The following values are all machine-learning estimates of the named functional's results, rather than calculations or measurements. Some random noise has been added.

For the energy of segregation (dopant at the optimal interface site minus dopant in the semiconductor) of an interface between amorphous Ba0.8La0.2O1.1 and Si(001) containing the Ni_i defect (remark: an idealized interface; a learned potential made the glass), estimated r2SCAN yields -0.73 eV.
With the estimated r2SCAN functional, the minimum segregation energy (interface minus semiconductor interior, at the most favourable site) for a single Na interstitial in the interfacial region of Ca2In/Ge(110) (remark: an idealized interface) works out to -0.4 eV.
In estimated r2SCAN, the segregation energy (minimum dopant energy over interface sites minus its energy within the semiconductor) associated with the PtIn2 (relaxed from COD 9009697)/Si(111) interface with the Al-on-Si substitution (remark: an idealized interface) is -1.67 eV.
We consider the S_Si substitutional defect at the plane of contact between PtSi and SiGe(110) (remark: an idealized interface), for which the estimated r2SCAN interface segregation energy is -2.0 eV.
Turning to an interstitial O atom at the interface between Mo (bcc) and Ge(001) (remark: an idealized interface), the estimated r2SCAN minimum segregation energy (interface minus semiconductor interior, at the most favourable site) amounts to -1.1 eV.
Density functional theory with estimated r2SCAN puts the segregation energy (minimum dopant energy over interface sites minus its energy within the semiconductor) for an interface between amorphous Mg0.8Al0.2O1.1 and Si(001) containing the Ti_i defect (remark: an idealized interface; a learned potential made the glass) at about -0.5 eV.
The entry for Fe at an interstitial site located at the Ge(001)/amorphous La2O3 boundary (remark: an idealized interface; a learned potential made the glass) records the estimated r2SCAN interface segregation energy as -1.4 eV.
For the solute segregation energy (energy with the dopant at its preferred interface site less that with it in the semiconductor) of C on the Si sublattice at the plane of contact between Sr5Ge3 and Si(110) (remark: an idealized interface), estimated r2SCAN yields about -1.3 eV.
For the N-on-Si substitution at the buried interface of RhSi (FeSi type)-covered SiGe(001) (remark: an idealized interface), the segregation energy (final minus initial energy as the dopant leaves the semiconductor interior for the best interface site) at the estimated r2SCAN level of theory is -3.8 eV.
If you need the interface segregation energy (referenced to the dopant inside the semiconductor, negative if the best interface site attracts it) for the amorphous Al0.5Ca0.5O0.91N0.23/Si3Ge(001) heterointerface hosting the S-on-Si substitution (remark: an idealized interface; a learned potential made the glass), estimated r2SCAN gives about -1.1 eV.
